Neural-network predictions (not calculations)

GaP/In₀.₃₇₅Al₀.₃₁₂₅Ga₀.₃₁₂₅P heterostructure, (110) orientation, at the in-plane lattice constant of Al₀.₉₃₇₅Ga₀.₀₆₂₅P by ML-HSE06 with spin–orbit coupling (remark: this method failed a lab check) → ΔEv (GaP relative to In₀.₃₇₅Al₀.₃₁₂₅Ga₀.₃₁₂₅P) 0.0 eV